Estimated by a model fitted to DFT

w-AlN, B substituting for Al paired with a Sn_Al substitution by ML-HSE06 (remark: shallow levels aren't counted) -> transition level for +1/-1 relative to the VBM 4.27 eV